Compound  Symmetry  Case  Theory  Result
C8H8La2F4  P21/c  -  ML-HSE06  predicted band-gap energy 4.6 eV
Rb2GeTe4  Pnma  neutral Te-site vacancy (VTe), tellurium-rich environment  ML-r2SCAN+rVV10  formation enthalpy 0.8 eV